Estimated by a model fitted to DFT

P6/mmm ThIr5(0001) on P6322 Ni3N(0001) / ML-predicted r2SCAN+rVV10 / work of interfacial separation 5 J/m²
tetragonal trinickel phosphide (100)/cubic iridium(111) junction / ML-predicted r2SCAN+rVV10 / work of interfacial separation 3.9 J/m²
orthorhombic AlInN2(110) [wurtzite (10-10)]/cubic gallium nitride (111)B junction / ML-predicted r2SCAN+rVV10 / work of interfacial separation 2.9 J/m²
orthorhombic chromium sulfide bromide (001)/orthorhombic disilicon dinitride oxide (100) junction / ML-predicted r2SCAN+rVV10 / work of interfacial separation 0.4 J/m²
I4/mcm Nb5Si3(101) on P4/nmm InBi(102) / ML-predicted r2SCAN+rVV10 / work of interfacial separation 2.2 J/m²
hexagonal YCu5(10-10)/cubic sodium selenide (111) junction / ML-predicted r2SCAN+rVV10 (remark: this method failed a lab check: work of separation) / work of interfacial separation 0.7 J/m²
orthorhombic TaNi3(001)/cubic lead sulfide (100) junction / ML-predicted r2SCAN+rVV10 (remark: this method failed a lab check: work of separation) / work of interfacial separation 2.2 J/m²
Cmcm ZrSi2(021) on P63/mmc Hf(0001) / ML-predicted r2SCAN+rVV10 / work of interfacial separation 3.8 J/m²